Estimates, from a fitted model

Columns: ML-estimated refractive index; ML-estimated volume per atom [Å³ per atom]; ML-estimated enthalpy of formation from the elements [eV/atom]
Na5Pr2NbC4O16 1.7 12.8 -2.38
KZnCl3 1.6 26 -1.82
Ir2As4Cl2O11 2.0 14.3 -1.17
Hf3CS2N3 2.8 14.1 -1.53
Fe1.96V0.04O3 2.8 10.1 -1.73
Na2ZnO2 1.7 13.5 -1.64
Tm6SbO12 (R-3) 2.0 13.2 -3.57
Cu2PH7PbO9 1.8 9.7 -1.29
N2H8Pd0.94Zn0.06Cl4 (P4/mmm) 1.7 12.8 -0.63
LiVFeHO5 2.1 10.6 -1.99
Ho3Sc0.9In0.1O6 (R-3) 1.9 14.0 -3.89
SrMgGe2O6 1.8 12.5 -2.59
Cd0.48Pb0.52F2 1.7 15.4 -2.38
Mn2Ag2O3 (I4_1/amd) 2.4 13.5 -1.28
KSbO2 1.9 19.1 -1.68
(NNa4)2Cd2(SeO4)3 1.7 14.0 -1.40